Predictions of a model fitted to DFT for real and hypothetical materials.

Calculations on a Fe atom occupying a Mg lattice site in tetragonal Ag1 In1 Mg2 Te4 (I-42m) with ML-HSE06 (remark: further charges may be stable) yield a transition level above valence band (+1/0) of 0.15 eV.